crystal	symmetry	case	method	remark	IP [eV]
tetragonal Cs6LaYTe3Se3	P-4, No. 81	(001)-oriented surface	ML-r2SCAN+rVV10	-	3.20
K4PbBi2	P21/c	(011) surface	ML-DFT-r2SCAN	-	2.49
orthorhombic Gd3HfO5N	Cmc21, No. 36	(310)-oriented surface	ML-DFT-r2SCAN	-	4.20
monoclinic Hf12Zr3TiO32	P21/c, No. 14	(011)-oriented surface	ML-DFT-r2SCAN	-	6.86
monoclinic LuInI2Br2Cl2	C2/m, No. 12	(001)-oriented surface	ML-r2SCAN+rVV10	-	7.11
orthorhombic GaAl2AcO6	Pnma, No. 62	(210)-oriented surface	ML-DFT-r2SCAN	-	6.55
CsDyZnTe3	Cmcm	(010) surface	ML-r2SCAN+rVV10	4f levels left out	2.82
rhombohedral Cs2Pt3HfS6	R-3m, No. 166	(0001)-oriented surface	ML-r2SCAN+rVV10	-	2.92
triclinic Nd8As7HfO24	P-1, No. 2	(110)-oriented surface	ML-DFT-r2SCAN	4f levels left out	4.63
orthorhombic Hf2O3F2	Cmmm, No. 65	(151)-oriented surface	ML-DFT-r2SCAN	-	7.57
orthorhombic BiBe2BS4	Pmn21, No. 31	(010)-oriented surface	ML-DFT-r2SCAN	-	5.33
trigonal TlSc(SO4)2	P-3m1, No. 164	(0001)-oriented surface	ML-DFT-r2SCAN	-	6.90